Values estimated by a neural network for real and hypothetical materials.

Within ML-r2SCAN+U, Sr2NiTeO6 [C2/m] is found to have an effective mass of holes of 1.7 m_e.
CaCr2O6 [C2/m] was studied in ML-r2SCAN+U, where its effective mass of holes equals 6 m_e.
Within ML-r2SCAN, Li2CoGaO4 [Pmn2_1] is found to have an effective mass of holes of 8 m_e.
HeAs2O3 [Fd-3m] was studied in ML-r2SCAN+rVV10, where its effective mass of holes equals 6 m_e.
Within ML-r2SCAN+rVV10, Rb2Li2ZrSe4 [C2/m] is found to have an effective mass of holes of 0.8 m_e.
Within ML-r2SCAN+U, Mg14CoMnO16 [Pmmm] is found to have an effective mass of holes of 5 m_e.
Within ML-r2SCAN+U+rVV10, Cs2MoBr2Cl4 [I4/mmm] is found to have an effective mass of holes of 4 m_e.
Within ML-r2SCAN, Cs3Bi(PO4)2 [P2_1/m] is found to have an effective mass of holes of 6 m_e.
YCr7Hg4S16 [P-1] was studied in ML-r2SCAN, where its effective mass of holes equals 2.9 m_e.
Na2TiBr4Cl2 [Cc] was studied in ML-r2SCAN+rVV10, where its effective mass of holes equals 2.0 m_e.
Within ML-r2SCAN, SrP2TeO8 [P2_1/c] is found to have an effective mass of holes of 6 m_e.
Sn2TeI2 [P31c] was studied in ML-HSE06 with spin-orbit coupling where it matters, averaged at 300 K, where its average hole effective mass (HSE06) equals 0.4 m_e.
Within ML-r2SCAN, Ag2Cd(SiO3)2 [P-1] is found to have an effective mass of holes of 4 m_e.
N12H9FOS2 [P2_1] was studied in ML-r2SCAN+rVV10, where its effective mass of holes equals 13 m_e.
Within ML-r2SCAN, Ca2Ho3ScPt2O12 [Cmcm] is found to have an effective mass of holes of 1.9 m_e.
Within ML-r2SCAN, SrSnZr2O6 [C2/c] is found to have an effective mass of holes of 2.3 m_e.
Within ML-r2SCAN+rVV10, LaYCrO6 [P-1] is found to have an effective mass of holes of 4 m_e.
Ba2La2O5 [P422] was studied in ML-r2SCAN, where its effective mass of holes equals 2.8 m_e.
C6H9N3O3 [P2_1] was studied in ML-r2SCAN+rVV10, where its effective mass of holes equals 5 m_e.
Within ML-r2SCAN, CsAlSe2 [I4/mcm] is found to have an effective mass of holes of 1.4 m_e.
Within ML-r2SCAN+rVV10, Rb2SnF6 (rubidium hexafluorostannate) [Fm-3m] is found to have an effective mass of holes of 13 m_e.
Within ML-r2SCAN, Rb4NpSn3O8 [P3c1] is found to have an effective mass of holes of 3.1 m_e.
Within ML-r2SCAN, Li8TaPO9 [I4] is found to have an effective mass of holes of 5 m_e.
Within an ML model of a calculation of effective masses (r2SCAN on HSE06's structure, without spin-orbit coupling), Sr2HfN8 [P-6] is found to have an average hole effective mass of 2.0 m_e.
cubic carnegieite NaAlSiO4 was studied in ML-r2SCAN, where its effective mass of holes equals 10 m_e.
Na2HgGaF8 [Cmmm] was studied in ML-r2SCAN, where its effective mass of holes equals 12 m_e.
SmP5O14 [P2_1/c] was studied in ML-r2SCAN, where its effective mass of holes equals 20 m_e.
Within ML-r2SCAN, Ba4Hf3TiO12 [P2_1/c] is found to have an effective mass of holes of 2.9 m_e.
BaSeF6 [P1] was studied in ML-r2SCAN+rVV10, where its effective mass of holes equals 6 m_e.
C8H8Cl2O4S [P-1] was studied in ML-r2SCAN+rVV10, where its effective mass of holes equals 7 m_e.
Within ML-r2SCAN+rVV10, C8H8F2Se [P21] is found to have an effective mass of holes of 6 m_e.
Tl2ZnPtCl5 [R-3m] was studied in ML-r2SCAN+rVV10, where its effective mass of holes equals 2.1 m_e.